Estimated by a model fitted to DFT

Q: What does surrogate r2SCAN give for Li on the Ga site paired with a Ga vacancy carrying total charge -5 in GaN (wurtzite)?
A: The migration energy is 1.89 eV.

Task: estimate the estimated HSE06 result for a complex of Sn on the Al site and a Zr atom occupying an Al site in α-Al2O3 (space group R-3c).
Answer: charge-conserving binding energy for Sn_Al(-1) + Zr_Al(0) → Sn_Al–Zr_Al(-1) 1.14 eV